Estimates for ideal, clean interfaces

ML-estimated r2SCAN+rVV10 run on Ni₃C(011̄2)/rhombohedral Al₂O₃(011̄2) interface (remark: this method failed a lab check: work of separation) finished: work per unit area to separate the interface into two free surfaces = 1.9 J m⁻²
ML-estimated r2SCAN+rVV10 run on PrH₂(111)/Ta₂Te₃(201̄) interface finished: work per unit area to separate the interface into two free surfaces = 1 J m⁻²
ML-estimated r2SCAN+rVV10 run on YSi(001)/KErS₂(0001) interface (remark: this method failed a lab check: work of separation) finished: work per unit area to separate the interface into two free surfaces = 0.3 J m⁻²
ML-estimated r2SCAN+rVV10 run on TiRe(100)/Nb₂C(201) interface finished: work per unit area to separate the interface into two free surfaces = 6.6 J m⁻²
ML-estimated r2SCAN+rVV10 run on VC(001) (rock salt type) covered by Pt₃Sn(111) (remark: this method has passed no lab check, and failed one on pairs that react) finished: reversible work per unit area to separate the interface into two free surfaces = 2.1 J m⁻²
ML-estimated r2SCAN+rVV10 run on hexagonal La(0001)/CuBSe₂(110) interface (remark: this method failed a lab check: work of separation) finished: work per unit area to separate the interface into two free surfaces = 1.7 J m⁻²
ML-estimated r2SCAN+rVV10 run on Fm-3m YB12(111) on P6/mmm SrPd5(0001) finished: work per unit area to separate the interface into two free surfaces = 4.6 J m⁻²
ML-estimated r2SCAN+rVV10 run on AgYTe₂(001)/NaI(100) interface finished: work per unit area to separate the interface into two free surfaces = 0.3 J m⁻²
ML-estimated r2SCAN+rVV10 run on Pb-ended PbTiO₃(100) (tetragonal perovskite type) covered by Ta(110) (remark: this method failed a lab check: a work of adhesion's change between two substrates) finished: reversible work per unit area to separate the interface into two free surfaces = 1.6 J m⁻²
ML-estimated r2SCAN+rVV10 run on Pm-3m RuAl(110) on Fd-3m MgIn2S4(100) (remark: this method failed a lab check: work of separation) finished: work per unit area to separate the interface into two free surfaces = 1.7 J m⁻²
ML-estimated r2SCAN+rVV10 run on RuAl(111)/tetragonal GeO₂(100) interface (remark: this method failed a lab check: work of separation) finished: work per unit area to separate the interface into two free surfaces = 2 J m⁻²
ML-estimated r2SCAN+rVV10 run on Ta₃B₂(110)/TiN(100) interface finished: work per unit area to separate the interface into two free surfaces = 2.7 J m⁻²
ML-estimated r2SCAN+rVV10 run on AuSn(101̄1)/ZrB₂(101̄1) interface finished: work per unit area to separate the interface into two free surfaces = 2.3 J m⁻²
ML-estimated r2SCAN+rVV10 run on P-3m1 TiSe2(0001) on I4/mmm Ba2PbO4(001) (remark: this method failed a lab check: work of separation) finished: work per unit area to separate the interface into two free surfaces = 0.5 J m⁻²
ML-estimated r2SCAN+rVV10 run on MoB(110) (α-MoB type) covered by Sr(111) (remark: this method has passed no lab check, and failed one on pairs that react) finished: reversible work per unit area to separate the interface into two free surfaces = 2.1 J m⁻²
ML-estimated r2SCAN+rVV10 run on CuInS₂(101)/CsICl₂(011̄2) interface finished: work per unit area to separate the interface into two free surfaces = 0.5 J m⁻²
ML-estimated r2SCAN+rVV10 run on Fm-3m SrSe(100) on Pa-3 RuSe2(100) finished: work per unit area to separate the interface into two free surfaces = 0.7 J m⁻²
ML-estimated r2SCAN+rVV10 run on P63/mmc TlInS2(10-10) on P63mc MgTe(11-20) finished: work per unit area to separate the interface into two free surfaces = 0.3 J m⁻²
ML-estimated r2SCAN+rVV10 run on Ti₉Se₂(010)/SrGa₄(103) interface finished: work per unit area to separate the interface into two free surfaces = 1.6 J m⁻²
ML-estimated r2SCAN+rVV10 run on Ba₃Nb₂O₈(0001)/6H SiC(0001)A interface finished: work per unit area to separate the interface into two free surfaces = 2.3 J m⁻²
ML-estimated r2SCAN+rVV10 run on CuAu₃(111)/RhF₃(101̄4) interface (remark: this method failed a lab check: work of separation) finished: work per unit area to separate the interface into two free surfaces = 1.6 J m⁻²
ML-estimated r2SCAN+rVV10 run on bcc W(100)/RbF(100) interface (remark: this method failed a lab check: work of separation) finished: work per unit area to separate the interface into two free surfaces = 0.7 J m⁻²
ML-estimated r2SCAN+rVV10 run on tetragonal YSi₂(001)/ZrGe₂(010) interface finished: work per unit area to separate the interface into two free surfaces = 2.9 J m⁻²
ML-estimated r2SCAN+rVV10 run on YMg(110)/ZrW₂(110) interface finished: work per unit area to separate the interface into two free surfaces = 3.5 J m⁻²
ML-estimated r2SCAN+rVV10 run on ScRh₃(110)/KErTe₂(101̄4) interface (remark: this method failed a lab check: work of separation) finished: work per unit area to separate the interface into two free surfaces = 1.8 J m⁻²
ML-estimated r2SCAN+rVV10 run on BaNb₄O₆(001)/Cr₂AlC(101̄0) interface finished: work per unit area to separate the interface into two free surfaces = 1.3 J m⁻²
ML-estimated r2SCAN+rVV10 run on Pb₂ZrTiO₆(100) [perovskite (110)]/NaBr(110) interface finished: work per unit area to separate the interface into two free surfaces = 0.8 J m⁻²
ML-estimated r2SCAN+rVV10 run on Fm-3m NbC(100) on I4/mmm Ba2ZrO4(001) (remark: this method failed a lab check: work of separation) finished: work per unit area to separate the interface into two free surfaces = 0.8 J m⁻²
ML-estimated r2SCAN+rVV10 run on Ti₅Si₄(101)/Zr₂Si(001) interface finished: work per unit area to separate the interface into two free surfaces = 4.1 J m⁻²
ML-estimated r2SCAN+rVV10 run on ZnAl₂Se₄(100)/CuScO₂(112̄0) interface finished: work per unit area to separate the interface into two free surfaces = 0.5 J m⁻²
ML-estimated r2SCAN+rVV10 run on Pm-3m Sr3BiN(110) on I23 Bi12GeO20(110) finished: work per unit area to separate the interface into two free surfaces = 1.8 J m⁻²
ML-estimated r2SCAN+rVV10 run on Nb₂GaC(0001)/LiPb(112̄0) interface finished: work per unit area to separate the interface into two free surfaces = 2.4 J m⁻²